Estimates from a network trained on simulations for materials that may not exist (not calculations)

[ML-hybrid DFT (HSE06)] CsCr8Ag3S14 (cesium chromium silver sulfide) in C2/m, monoclinic, point defect S_Cs (remark: further charges may be stable): acceptor ionization energy (0/-) = 0.81 eV
[ML-r2SCAN+rVV10 with HSE06 band edges] In3WN5 (indium tungsten nitride) in P-1, triclinic, point defect V_In (remark: further charges may be stable): acceptor ionization energy (0/-) = 1.14 eV
[ML-hybrid DFT (HSE06)] BaMgAsF in P4/nmm, tetragonal, point defect K_Ba (remark: further charges may be stable): acceptor ionization energy (0/-) = 0.02 eV
[ML-r2SCAN+rVV10 with HSE06 band edges] Al2BiSb (aluminum bismuth antimonide) in I-42d, tetragonal, point defect Co_Bi (remark: further charges may be stable): acceptor ionization energy (0/-) = 0.14 eV
[ML-r2SCAN with HSE06 band edges] Cs2Co2O5 (cesium cobalt oxide) in Cmcm, orthorhombic, point defect V_Cs (remark: further charges may be stable): acceptor ionization energy (0/-) = 1.25 eV
[ML-r2SCAN with HSE06 band edges] KLiU2S4 in Cmcm, Li on K's site (remark: further charges may be stable): acceptor ionization energy (0/-) = 1.11 eV
[ML-r2SCAN+rVV10 with HSE06 band edges] CsGeBi in C2221, orthorhombic, point defect V_Ge (remark: further charges may be stable): acceptor ionization energy (0/-) = 0.93 eV
[ML-r2SCAN with HSE06 band edges] SrCuSF in P4/nmm, tetragonal, point defect Zn_Cu (remark: further charges may be stable): acceptor ionization energy (0/-) = 2.46 eV
[ML-hybrid DFT (HSE06)] YVO4 in I41/a, Fe on V's site (remark: further charges may be stable): acceptor ionization energy (0/-) = 1.81 eV
[ML-r2SCAN with HSE06 band edges] C6H12N2O2S in P-1, triclinic, point defect Al_C (remark: further charges may be stable): acceptor ionization energy (0/-) = 2.46 eV
[ML-r2SCAN with HSE06 band edges] MgCdGe2As4 in I-4, tetragonal, point defect V_As (remark: further charges may be stable): acceptor ionization energy (0/-) = 0.43 eV
[ML-hybrid DFT (HSE06)] KV2Cr2AsO10 in P21/c, V on K's site (remark: further charges may be stable): acceptor ionization energy (0/-) = 2.91 eV
[ML-r2SCAN with HSE06 band edges] Sr4AlNbO8 (strontium aluminum niobium oxide) in P21/c, monoclinic, point defect W_Nb (remark: further charges may be stable): acceptor ionization energy (0/-) = 4.26 eV
[ML-hybrid DFT (HSE06)] Na5AuO2Se in P4/mmm, tetragonal, point defect V_Se (remark: further charges may be stable): acceptor ionization energy (0/-) = 3.00 eV
[ML-hybrid DFT (HSE06)] Mg3BeS4 (magnesium beryllium sulfide) in Pmn21, orthorhombic, point defect Zn_Mg (remark: further charges may be stable): acceptor ionization energy (0/-) = 4.60 eV
[ML-DD-RSH-CAM] GdGeSbO6 in P-1, W on Gd's site (remark: further charges may be stable): acceptor ionization energy (0/-) = 5.90 eV
[ML-r2SCAN with HSE06 band edges] cadmium germanium phosphide (CdGeP2) in I-42d, tetragonal, point defect Sb_Ge (remark: further charges may be stable): acceptor ionization energy (0/-) = 1.58 eV
[ML-r2SCAN with HSE06 band edges] Sc2Se3 in Fddd, O on Se's site (remark: further charges may be stable): acceptor ionization energy (0/-) = 1.85 eV
[ML-r2SCAN with HSE06 band edges] Ca6ZrO8 in Fm-3m, interstitial O (remark: further charges may be stable): acceptor ionization energy (0/-) = 3.46 eV
[ML-hybrid DFT (HSE06)] GeSO5 in I-4c2, Ga on Ge's site (remark: further charges may be stable): acceptor ionization energy (0/-) = 0.97 eV
[ML-hybrid DFT (HSE06)] GaAlO3 (gallium aluminum oxide) in Pna21, orthorhombic, point defect Mg_Al (remark: further charges may be stable): acceptor ionization energy (0/-) = 1.12 eV
[ML-r2SCAN with HSE06 band edges] AuGeAs in C2, monoclinic, point defect Y_As (remark: further charges may be stable): acceptor ionization energy (0/-) = 0.25 eV
[ML-r2SCAN with HSE06 band edges] Ca2AgO3 in Aem2, interstitial Ca (remark: further charges may be stable): acceptor ionization energy (0/-) = 1.18 eV
[ML-DD-RSH-CAM] copper zinc silicon sulfide (Cu2ZnSiS4) in P21/c, monoclinic, point defect Cu_Zn (remark: further charges may be stable): acceptor ionization energy (0/-) = 1.10 eV